Estimates, from a fitted model

Columns: ML-estimated polycrystalline shear modulus [GPa]; ML-estimated volume per atom V₀ [Å³]; ML-estimated bulk modulus B [GPa]; ML-estimated thermal conductivity [W/(m K)]; ML-estimated Debye temperature [K]
Na0.9Ba0.1 2.8 42.5 7.3 40.8 150
Ti3Si0.6Ge0.4C2 140 12.08 170 32.5 740
Al0.8Co6.32Mo0.044W0.836 100 11.57 210 20.0 460
Bi2K4Zr8O21 58 14.16 120 1.66 430
DyTeF 32 22.5 60 2.68 240
Al0.08Ga1.92O3 80 10.43 190 8.4 560
Ti2.9Ta0.1Al1.1C1.8 120 13.10 160 30.0 710
InLiBa2O4 39 16.13 80 1.87 330